Estimated by a model fitted to DFT

According to ML-predicted r²SCAN+rVV10, LiH (100) with a ZnTe (100) overlayer has a work of separation (WoS) of 0.43 J/m^2.
At the ML-predicted r²SCAN+rVV10 level, BiInO3 (110) with a PrOI (001) overlayer shows a work of separation (WoS) of 0.22 J/m^2.
According to ML-predicted r²SCAN+rVV10, AcOBr (001) with a CsGeI3 (11-20) overlayer has a work of separation (WoS) of 0.18 J/m^2.
According to ML-predicted r²SCAN+rVV10, ThCl4 (101) with a Cu3Sn (001) overlayer (remark: this method failed a lab check: work of separation) has a work of separation (WoS) of 0.33 J/m^2.
At the ML-predicted r²SCAN+rVV10 level, La2Si2O7 (001) with a Sr (10-11) overlayer (remark: this method failed a lab check: work of separation) shows a work of separation (WoS) of 1.12 J/m^2.
According to ML-predicted r²SCAN+rVV10, Ac (100) with a PtGe2 (110) overlayer has a work of separation (WoS) of 2.63 J/m^2.
According to ML-predicted r²SCAN+rVV10, Ni3S2 (21-31) with a TiC (100) overlayer has a work of separation (WoS) of 1.19 J/m^2.
According to ML-predicted r²SCAN+rVV10, bixbyite-type Pr2O3 (100) with a ZnSnP2 (100) overlayer has a work of separation (WoS) of 1.17 J/m^2.
At the ML-predicted r²SCAN+rVV10 level, TiAlN2 (001) [rock salt (100)] with a BaNb4O6 (001) overlayer shows a work of separation (WoS) of 3.04 J/m^2.
At the ML-predicted r²SCAN+rVV10 level, CuZn (110)/Zr-terminated SrZrO3 (010) (remark: this method failed a lab check: a work of adhesion's change between two substrates) shows an interfacial cleavage energy of 1.04 J/m^2.
According to ML-predicted r²SCAN+rVV10, Ibam Ti6Ge5(011) on I4/mcm Ta2B(101) has a work of separation (WoS) of 4.22 J/m^2.
At the ML-predicted r²SCAN+rVV10 level, ZnAs (010) with a TiAl3 (001) overlayer (remark: this method failed a lab check: work of separation) shows a work of separation (WoS) of 2.04 J/m^2.
According to ML-predicted r²SCAN+rVV10, Sr2SnS4 (010) with a KrF2 (112) overlayer has a work of separation (WoS) of 1.42 J/m^2.
According to ML-predicted r²SCAN+rVV10, Ti2AlC (0001) with a Nb3Te4 (10-10) overlayer has a work of separation (WoS) of 2.45 J/m^2.
According to ML-predicted r²SCAN+rVV10, LiGa (110) with a MgPd (110) overlayer has a work of separation (WoS) of 2.11 J/m^2.
At the ML-predicted r²SCAN+rVV10 level, P (010) with a TlBr (110) overlayer shows a work of separation (WoS) of 0.34 J/m^2.
According to ML-predicted r²SCAN+rVV10, P-3m1 HfTe2(0001) on I-4 Ni3P(110) has a work of separation (WoS) of 0.86 J/m^2.
According to ML-predicted r²SCAN+rVV10, LuS (100) with a ThTe (110) overlayer has a work of separation (WoS) of 1.5 J/m^2.
At the ML-predicted r²SCAN+rVV10 level, CuAu (101)/C49-type TiSi2 (111) (remark: this method has passed no lab check, and failed one on pairs that react) shows an interfacial cleavage energy of 2.38 J/m^2.
According to ML-predicted r²SCAN+rVV10, Hf (0001) with a Cu3Au (100) overlayer has a work of separation (WoS) of 4.24 J/m^2.
According to ML-predicted r²SCAN+rVV10, Fm-3m TaC(100) on P6/mmm FeSn(0001) has a work of separation (WoS) of 2.98 J/m^2.
At the ML-predicted r²SCAN+rVV10 level, MgPd (100) with a Cr3C (010) overlayer shows a work of separation (WoS) of 4.14 J/m^2.
According to ML-predicted r²SCAN+rVV10, CuBr (110) with a ZnAl2O4 (110) overlayer has a work of separation (WoS) of 0.81 J/m^2.
At the ML-predicted r²SCAN+rVV10 level, TiPtGe (100) with an AlInAs2 (001) [zincblende (100)] overlayer shows a work of separation (WoS) of 1.83 J/m^2.